Approximate values from a learned model for materials that may not exist (not first-principles results).

W$_{2}$SO$_{9}$ in Pc
functional: ML-r2SCAN+rVV10 and r2SCAN
electron polaron binding energy: 236 meV

HfAs8O18 in C2/c
functional: ML-DFT-r2SCAN
electron polaron binding energy: 258 meV